Estimates, from a fitted model

compound | ML-estimated bandgap [eV]
HgO8Rb2Si3: 4.42
Lu₀.₁₂Tb₀.₈₈VO₄: 3.59
LiAlSe₀.₀₂S₁.₉₈: 4.73
Lu₀.₉Pr₀.₁VO₄: 3.67
CsPbI₁.₉₂Br₁.₀₈: 2.02
KGeGaTe₄: 1.11
Fm-3m Zn₀.₅₄Cd₀.₄₆O: 2.94
K₂NaCo₃C₆N₆: 2.35
P4mm Ba₀.₉₈Y₀.₀₂TiO₃: 3.24
Al0.1Cd0.8Sb0.2Te0.9: 1.21
Sr₅Ta₃.₁₄Nb₀.₈₆O₁₅: 4.19
K₂Hg₆S₇: 1.65
Ca₇Ge₂H₆O₁₄: 5.53
Ca₀.₉₇Bi₀.₀₃PbO₃: 2.31
Al₀.₅Y₀.₅N: 3.69
Ge0.4Sn0.6S: 1.32